Chapter 3 focuses on Zn2Eu (P6/mmm), with an ML-estimated lattice constant c of 5.4 ångströms.